Values estimated by a neural network for possibly hypothetical materials (not calculations).

Y2HfSe5 (P3m1, No. 156) by ML-r2SCAN meta-GGA -> mh* 0.7 m_e
MoBi2Te2 (P3m1, No. 156) by ML-HSE06 with spin-orbit coupling where it matters, averaged at 300 K, over all directions -> avg. mh* at the HSE06 level 0.6 m_e
Zr2Ta6CO18 (Fmmm, No. 69) by ML-r2SCAN+U -> mh* 3 m_e
CaMnTi(PO4)3 (Cc) by ML-r2SCAN+U -> mh* 2.5 m_e
BaSr2P12O33 (P21/c) by ML-r2SCAN meta-GGA -> mh* 27 m_e
RaSc2MnS5 (I4/mcm) by ML-r2SCAN+rVV10 -> mh* 2.4 m_e
PbHfCl6 (P4_2/m, No. 84) by ML-r2SCAN+rVV10 -> mh* 2.0 m_e
Ba3Co2Cu3B2O12 (P-62m, No. 189) by ML-r2SCAN+U -> mh* 5 m_e
C6H8ZnN3 (C2/m, No. 12) by ML-r2SCAN+rVV10 -> mh* 4 m_e
Ba3SiI2 (Fddd, No. 70) by ML-r2SCAN+rVV10 -> mh* 2.7 m_e
NaGdCu6O8 (P2/c, No. 13) by ML-r2SCAN+U -> mh* 1.5 m_e
AgSbSeO2F6 (P21/c) by ML-r2SCAN meta-GGA -> mh* 16 m_e